{"compound": "Li2CoGeO4", "space_group": "Pna21", "method": "ML-r2SCAN+U", "remark": "without LO-TO splitting", "highest zone-center phonon [cm-1]": 775}
{"compound": "Ga2Ag2Se3Te", "space_group": "#5", "method": "ML-DFT (r2SCAN)", "remark": "without LO-TO splitting", "highest zone-center phonon [cm-1]": 245}
{"compound": "VHfO4F", "space_group": "#12", "method": "ML-DFT (r2SCAN)", "remark": "without LO-TO splitting", "highest zone-center phonon [cm-1]": 995}
{"compound": "La2GeTe4", "space_group": "Pbam", "method": "ML-r2SCAN+rVV10", "remark": "without LO-TO splitting", "highest zone-center phonon [cm-1]": 163}
{"compound": "Nb5Zn6Pd9", "space_group": "P-4m2", "method": "ML-DFT (r2SCAN)", "remark": "without LO-TO splitting", "highest zone-center phonon [cm-1]": 233}
{"compound": "CrAg2O4", "space_group": "#69", "method": "ML-DFT (r2SCAN)", "remark": "without LO-TO splitting", "highest zone-center phonon [cm-1]": 873}
{"compound": "Sr2Co(PtO3)3", "space_group": "P-1", "method": "ML-r2SCAN+U", "remark": "without LO-TO splitting", "highest zone-center phonon [cm-1]": 669}
{"compound": "BiSbAs", "space_group": "P4/nmm", "method": "ML-r2SCAN+rVV10", "remark": "without LO-TO splitting", "highest zone-center phonon [cm-1]": 185}
{"compound": "ScGdO3", "space_group": "#194", "method": "ML-DFT (r2SCAN)", "remark": "without LO-TO splitting", "highest zone-center phonon [cm-1]": 694}
{"compound": "CrTiAs2O8", "space_group": "#11", "method": "ML-r2SCAN+U", "remark": "without LO-TO splitting", "highest zone-center phonon [cm-1]": 946}
{"compound": "Cu2SrF6", "space_group": "#12", "method": "ML-DFT (r2SCAN)", "remark": "without LO-TO splitting", "highest zone-center phonon [cm-1]": 505}
{"compound": "Bi2CoYTe3O3", "space_group": "#146", "method": "ML-r2SCAN+U", "remark": "without LO-TO splitting", "highest zone-center phonon [cm-1]": 476}
{"compound": "VHoO4", "space_group": "#15", "method": "ML-DFT (r2SCAN)", "remark": "without LO-TO splitting", "highest zone-center phonon [cm-1]": 882}
{"compound": "Al5Tm3O12", "space_group": "#6", "method": "ML-r2SCANh", "remark": "without LO-TO splitting", "highest zone-center phonon [cm-1]": 831}
{"compound": "MgBeCr4O8", "space_group": "F-43m", "method": "ML-r2SCAN+U", "remark": "without LO-TO splitting", "highest zone-center phonon [cm-1]": 740}
{"compound": "MnCaTeO6", "space_group": "#149", "method": "ML-r2SCAN+U", "remark": "without LO-TO splitting", "highest zone-center phonon [cm-1]": 704}
{"compound": "ZnSr2O3", "space_group": "#15", "method": "ML-hybrid DFT (HSE06)", "remark": "without LO-TO splitting", "highest zone-center phonon [cm-1]": 661}
{"compound": "Sr3TiTa4O15", "space_group": "Pc", "method": "ML-DFT (r2SCAN)", "remark": "without LO-TO splitting", "highest zone-center phonon [cm-1]": 930}
{"compound": "TaHfGa2N5", "space_group": "#33", "method": "ML-DFT (r2SCAN)", "remark": "without LO-TO splitting", "highest zone-center phonon [cm-1]": 851}
{"compound": "SnGaPd4Mg2", "space_group": "#166", "method": "ML-DFT (r2SCAN)", "remark": "without LO-TO splitting", "highest zone-center phonon [cm-1]": 247}
{"compound": "VSnO4", "space_group": "#12", "method": "ML-r2SCAN+U", "remark": "without LO-TO splitting", "highest zone-center phonon [cm-1]": 817}
{"compound": "ZrMgGd2O6", "space_group": "#14", "method": "ML-DFT (r2SCAN)", "remark": "without LO-TO splitting", "highest zone-center phonon [cm-1]": 675}
{"compound": "PbCoBr6", "space_group": "#163", "method": "ML-r2SCAN+U+rVV10", "remark": "without LO-TO splitting", "highest zone-center phonon [cm-1]": 212}
{"compound": "NdCa2SbO6", "space_group": "#2", "method": "ML-DFT (r2SCAN)", "remark": "without LO-TO splitting", "highest zone-center phonon [cm-1]": 712}